Crystal  Method  Remark  Work of adhesion (W_ad) [J/m^2]
bilayer InCl3  ML-r2SCAN+rVV10  this method failed a lab check  0.170
bilayer SiAs2  ML-r2SCAN+rVV10  this method failed a lab check  0.291